Output of a DFT surrogate for materials that may not exist

| Compound | Space group | Case | Method | Remark | Result |
|---|---|---|---|---|---|
| monolayer GaTe on Ag(100) | - | - | ML-r²SCAN+rVV10 | - | ideal work of separation (unrelaxed) 0.63 J/m2 |
| YSiI<sub>4</sub> | Pnma, #62 | (1 0 0) slab | ML-r2SCAN meta-GGA | - | valence band maximum below the vacuum level 5.15 eV |
| Bi<sub>2</sub>O<sub>2</sub>(SeO<sub>4</sub>) | C2/c, #15 | temperature: 300 K | ML-r2SCAN meta-GGA | - | isotope-pure lattice thermal conductivity (LTC) 1.49 W/mK |
| LuSnAl<sub>2</sub> | Imm2, #44 | (1 0 0) slab | ML-r2SCAN meta-GGA | - | E<sub>surf</sub> 1.01 J/m2 |
| Ti<sub>4</sub>C<sub>3</sub>Mg | R-3m, #166 | - | ML-r2SCAN meta-GGA | - | intrinsic resistivity at 300 K 31.1 μΩ-cm |
| Zn<sub>2</sub>NiO<sub>3</sub> | Pmmn, #59 | - | ML-r²SCAN+U | without LO-TO splitting | maximum zone-center phonon frequency (no LO-TO splitting) 529 cm⁻¹ |
| Y2Au on β-Ga2O3(100) | - | - | ML-r2SCAN meta-GGA | - | interfacial energy σ -5.41 J/m2 |
| K<sub>3</sub>IF<sub>2</sub> | Immm, #71 | - | ML-r²SCAN+rVV10 | - | formation energy -2.53 eV per atom |
| Mg<sub>3</sub>Ni<sub>7</sub>B<sub>2</sub> | R-3m, #166 | neutral boron-site vacancy (V<sub>B</sub>), boron-rich environment | ML-r2SCAN meta-GGA | - | formation enthalpy 1.70 eV |
| Cd<sub>3</sub>BeTe<sub>4</sub> | I-42m, #121 | lithium-for-beryllium substitution (Li<sub>Be</sub>) | ML-r²SCAN+rVV10 with HSE06 band edges | further charges may be stable | acceptor ionization energy (−/0) 0.07 eV |
| YRhPd<sub>2</sub>Ga<sub>4</sub> | R-3m, #166 | (10-14) slab | ML-r2SCAN meta-GGA | - | work function Φ 4.11 eV |
| Si<sub>2</sub>N<sub>2</sub>O(110) [Cmc2<sub>1</sub>]/AlN(10-10) [P6<sub>3</sub>mc] heterojunction | - | - | ML-r²SCAN+rVV10 with HSE06 band edges | - | valence-band edge of Si<sub>2</sub>N<sub>2</sub>O above that of AlN -0.25 eV |
| CoFeNa<sub>4</sub>S<sub>8</sub> | F-43m, #216 | interchange of one Co atom and one Fe atom, charge: 0 | ML-r2SCAN meta-GGA | - | formation energy of a pair of neighbouring anti-site defects 0.13 eV |
| BGGS | C2/c, #15 | - | ML-r2SCAN meta-GGA | - | formation energy -1.05 eV per atom |
| In dissolved in Al at 650 K | - | - | ML-r2SCAN meta-GGA | - | grain boundary segregation free energy -0.50 eV |
| Mn2BiAs | P21/m | (20-1) surface | ML-r²SCAN+rVV10 | - | E<sub>surf</sub> 0.72 J/m2 |
| Ca4C5 | Pbam | (201) surface | an ML model of the study of adsorption in HSE06+D4 (starting from r²SCAN's structures) | - | adsorption energy ΔE_S calculated with HSE06+D4 -2.58 eV |
| Sr<sub>4</sub>Ca<sub>3</sub>Hf<sub>2</sub>MnW<sub>2</sub>O<sub>19</sub> | P-3m1, #164 | - | ML-HSE06 hybrid DFT | - | predicted energy band gap 3.28 eV |
| ZrSi<sub>2</sub>(010) [Cmcm]/NbN(10-10) [P-6m2] | - | - | ML-r²SCAN+rVV10 | this method failed a lab check | separation work 2.79 J/m2 |
| MgTe | F-43m | N on Te's site, in the growth that favours it most | ML-r²SCAN+rVV10 with HSE06 band edges | further charges may be stable | ΔH<sub>f</sub> (E<sub>F</sub> = E<sub>VBM</sub> + E<sub>g</sub>/2) 1.47 eV |
| ordered Hf<sub>2.5</sub>Zr<sub>1.5</sub>N | C2/m, #12 | neutral nitrogen-site vacancy (V<sub>N</sub>), nitrogen-rich environment | ML-r2SCAN meta-GGA | - | formation enthalpy 4.19 eV |
| amorphous La49Si37Al10Sc4 oxide | - | - | ML-HSE06 hybrid DFT | a learned potential made the glass | predicted gap with tail states 5.62 eV |
| ZnSnF6 | R-3 | at 300 K | ML-r2SCAN meta-GGA | - | isotope-pure lattice thermal conductivity (LTC) 4.9 W/mK |
| amorphous Hf70Zr30 oxynitride with 19% N | - | - | ML-r²SCAN with HSE06's shift | a learned potential made the glass; this method failed a lab check | predicted Tauc bandgap E<sub>g</sub> 3.81 eV |